Machine-learning estimates, not calculations

| compound | functional | remark | result |
|---|---|---|---|
| fcc silver(110) grown on tetragonal tin dioxide (100) | ML-predicted r2SCAN+rVV10 | this method failed a lab check: work of separation | separation work 1.05 J/m2 |
| tetragonal V3B2(100) grown on wurtzite-derived Zn2PN3(100) | ML-predicted r2SCAN+rVV10 | this method failed a lab check: work of separation | separation work 2.83 J/m2 |
| orthorhombic Ru5Si3(010) grown on cubic V3Ge(110) | ML-predicted r2SCAN+rVV10 | - | separation work 6.23 J/m2 |
| cubic scandium antimonide (100) grown on tetragonal MnIr(110) | ML-predicted r2SCAN+rVV10 | - | separation work 2.75 J/m2 |
| cubic thorium(IV) phosphide (110) grown on cubic potassium chloride (110) | ML-predicted r2SCAN+rVV10 | - | separation work 0.54 J/m2 |
| P-3m1 Zr5Te6(11-20) on Fm-3m Cs2SnCl6(110) | ML-predicted r2SCAN+rVV10 | this method failed a lab check: work of separation | separation work 1.13 J/m2 |
| orthorhombic barium chloride (001) grown on paraelectric barium aluminate (0001) | ML-predicted r2SCAN+rVV10 | - | separation work 1.09 J/m2 |
| fcc palladium(100) grown on monoclinic lanthanum vanadate (010) | ML-predicted r2SCAN+rVV10 | this method failed a lab check: work of separation | separation work 0.86 J/m2 |
| L12 HfIr3(111) grown on hexagonal tantalum diboride (0001) | ML-predicted r2SCAN+rVV10 | - | separation work 5.8 J/m2 |
| tetragonal Nb4N5(100) grown on orthorhombic niobium monoboride (010) | ML-predicted r2SCAN+rVV10 | - | separation work 3.3 J/m2 |
| cubic tantalum carbide (100) grown on tetragonal trinickel phosphide (100) | ML-predicted r2SCAN+rVV10 | - | separation work 2.93 J/m2 |
| monoclinic tantalum diantimonide (10-1) grown on fcc silver(100) | ML-predicted r2SCAN+rVV10 | - | separation work 1.35 J/m2 |
| copper(001)/Y-ended aluminium diboride-structured yttrium diboride (0001) interface | ML-predicted r2SCAN+rVV10 | this method has passed no lab check, and failed one on pairs that react | ideal work of separation (W_sep) 2.81 J/m2 |
| orthorhombic copper germanium telluride (010) grown on trirutile zinc antimonate (101) | ML-predicted r2SCAN+rVV10 | this method failed a lab check: work of separation | separation work 0.59 J/m2 |
| orthorhombic Cu3Sn(021) grown on orthorhombic bismuth indate (100) | ML-predicted r2SCAN+rVV10 | this method failed a lab check: work of separation | separation work 1.1 J/m2 |
| body-centered tetragonal indium(001) grown on rhombohedral barium hexafluorotitanate (10-10) | ML-predicted r2SCAN+rVV10 | this method failed a lab check: work of separation | separation work 0.22 J/m2 |
| tetragonal copper cadmium tin sulfide (001) grown on cubic copper(I) bromide (100) | ML-predicted r2SCAN+rVV10 | - | separation work 0.84 J/m2 |
| platinum(001)/rock salt-structured potassium bromide (001) interface | ML-predicted r2SCAN+rVV10 | this method failed a lab check: a work of adhesion's change between two substrates | ideal work of separation (W_sep) 0.67 J/m2 |
| cubic rubidium iodide (110) grown on cubic zirconia(110) | ML-predicted r2SCAN+rVV10 | - | separation work 0.5 J/m2 |
| trigonal platinum diselenide (0001) grown on hexagonal lanthanum fluoride selenide (0001) | ML-predicted r2SCAN+rVV10 | this method failed a lab check: work of separation | separation work 0.23 J/m2 |
| hexagonal carbon(0001) grown on cubic magnesium germanide (111) | ML-predicted r2SCAN+rVV10 | this method failed a lab check: work of separation | separation work 0.44 J/m2 |
| cubic cesium hexafluorogermanate (111) grown on cubic barium sulfide (100) | ML-predicted r2SCAN+rVV10 | - | separation work 0.23 J/m2 |
| P4/mmm MnPd(101) on Fm-3m SrO(100) | ML-predicted r2SCAN+rVV10 | this method failed a lab check: work of separation | separation work 1.19 J/m2 |
| Pm-3m MgPd(100) on Fm-3m Au(111) | ML-predicted r2SCAN+rVV10 | - | separation work 2.72 J/m2 |
| Cmcm Ta3N5(001) on Fm-3m CaS(100) | ML-predicted r2SCAN+rVV10 | - | separation work 1.12 J/m2 |
| fcc gold(100) grown on rhombohedral B13C2(01-12) | ML-predicted r2SCAN+rVV10 | - | separation work 2.85 J/m2 |
| gold(111)/β-YF3-structured yttrium fluoride (001) interface | ML-predicted r2SCAN+rVV10 | this method failed a lab check: a work of adhesion's change between two substrates | ideal work of separation (W_sep) 0.51 J/m2 |
| hexagonal ruthenium(10-10) grown on anti-ThCr2Si2-type La2BiO2(103) | ML-predicted r2SCAN+rVV10 | - | separation work 2.24 J/m2 |
| hexagonal chromium aluminum carbide (10-10) grown on cubic xenon(100) | ML-predicted r2SCAN+rVV10 | this method failed a lab check: work of separation | separation work 0.2 J/m2 |
| hexagonal titanium(0001) grown on C15 PrMg2(110) | ML-predicted r2SCAN+rVV10 | - | separation work 2.69 J/m2 |
| monoclinic Co2Al9(101) grown on cubic ruthenium aluminide (111) | ML-predicted r2SCAN+rVV10 | - | separation work 4.98 J/m2 |
| tetragonal tin(IV) fluoride (001) grown on cubic germanium telluride (100) | ML-predicted r2SCAN+rVV10 | - | separation work 0.3 J/m2 |